Estimates, from a fitted model

Columns: ML-estimated elastic constant C12 [GPa]; ML-estimated Debye θ [K]; ML-estimated bulk modulus K [GPa]
cubic CoMg0.1Nb0.9O3 (Pm-3m): 138 486 171
cubic RbBaCl3 (Pm-3m): 10.5 182 21.4
KRbBr2: 6.0 149 14.4
Ta0.67W0.33: 178 292 232
Sb7In2Ga5: 38.0 245 53